{"compound": "orthorhombic La7Mg13", "space_group": "Cmcm", "method": "ML-r2SCAN", "E_coh per atom [eV per atom]": 2.58}
{"compound": "trigonal BeF6SnSr", "space_group": "P312", "method": "ML-r2SCAN", "E_coh per atom [eV per atom]": 4.84}
{"compound": "tetragonal KPd12Pt3S3Se2", "space_group": "P4/mmm", "method": "ML-r2SCAN", "E_coh per atom [eV per atom]": 4.13}
{"compound": "hexagonal AgIn3Li4Pt4Sr3", "space_group": "P-6m2", "method": "ML-r2SCAN", "E_coh per atom [eV per atom]": 3.61}
{"compound": "monoclinic CsMoS2Sb11Sr16", "space_group": "C2", "method": "ML-r2SCAN+rVV10", "E_coh per atom [eV per atom]": 3.62}
{"compound": "orthorhombic N5YZr3", "space_group": "Pbam", "method": "ML-r2SCAN", "E_coh per atom [eV per atom]": 6.88}
{"compound": "tetragonal V4WZr5", "space_group": "P42/mcm", "method": "ML-r2SCAN", "E_coh per atom [eV per atom]": 5.52}
{"compound": "cubic BaKO6TaTi", "space_group": "F-43m", "method": "ML-r2SCAN", "E_coh per atom [eV per atom]": 6.43}